Machine-learning estimates, not calculations

Task: estimate the surrogate HSE06 result for a Cl atom occupying a Si site paired with a Si vacancy in 3C-SiC (F-43m) (remark: shallow levels aren't counted).
Answer: position of the +1/0 level above the VBM 1.37 eV

Q: What does ML-predicted HSE06 give for one Cl atom in place of a host N atom paired with W occupying one Ga site at nearest-neighbour distance in wurtzite GaN (remark: shallow levels aren't counted)?
A: The transition level above valence band (+1/0) is 2.92 eV.

Q: What does ML-predicted HSE06 give for O at a site normally held by P and the B_In substitutional defect on neighbouring sites in zinc-blende InP (remark: shallow levels aren't counted)?
A: The E(+1/0) − E_VBM is 1.22 eV.

Task: estimate the ML-HSE06 result for substitutional iron on the titanium sublattice next to a tin atom occupying a strontium site in tetragonal SrTiO3 (remark: shallow levels aren't counted).
Answer: transition level above valence band (+4/+3) 0.29 eV